ML-r2SCAN+rVV10 predicts that Cs2 S3 Sc2 Se1 (space group F222, orthorhombic) has a mh of 1.64 mₑ.
ML-r2SCAN+U predicts that F6 Ni1 Re1 (space group R-3, rhombohedral) has a mh of 13.1 mₑ.
ML-r2SCAN+U gives Mn1 O5 Zn4 (space group Cm, monoclinic) a mh of 3.6 mₑ.
ML-r2SCAN+rVV10 predicts that Ga1 P1 S1 Se3 (space group P1, triclinic) has a mh of 0.84 mₑ.
ML-r2SCAN+rVV10, without spin-orbit coupling, averaged at 300 K, over all directions gives Dy2Mn2O7 pyrochlore a mean hole effective mass mh* of 1.94 mₑ.
ML-r2SCAN+rVV10 gives Cd1 Mg8 S16 Sr7 (space group R-3m, rhombohedral) a mh of 1.19 mₑ.
ML-r2SCAN+rVV10 gives Pr2As2H12C11O (space group P1, triclinic) a mh of 1.73 mₑ.
ML-r²SCAN gives FrNbTlAuF12 (space group P42/mcm) a mh of 4.5 mₑ.
ML-r²SCAN gives Ca2Mg(CO3)3 (space group C2) a mh of 6.5 mₑ.
ML-r2SCAN+rVV10, averaged at 300 K gives CaWO4 (space group I41/a) a mean hole effective mass mh* of 3.4 mₑ.
ML-r²SCAN predicts that O16 Pd1 Zr7 (space group P4_1, tetragonal) has a mh of 6.7 mₑ.
ML-r²SCAN gives Bi1 O2 S1 Sc1 (space group P-4m2, tetragonal) a mh of 0.72 mₑ.